Estimates for ideal, clean interfaces

estimated r2SCAN+rVV10 run on film of hexagonal BeO(0001)A on rhombohedral Ba2PCl(01-12) finished: ideal work of separation (W_sep) = 0.69 J/m^2
estimated r2SCAN+rVV10 run on film of cubic NbO(100) on tetragonal Ta2Si(101) finished: ideal work of separation (W_sep) = 4.14 J/m^2
estimated r2SCAN+rVV10 run on C2/m PaOBr3(10-1) on I-42d AgAlS2(110) finished: ideal work of separation (W_sep) = 0.32 J/m^2
estimated r2SCAN+rVV10 run on I41/amd TbAsO4(100) on Pm-3m KHgF3(110) finished: ideal work of separation (W_sep) = 1.16 J/m^2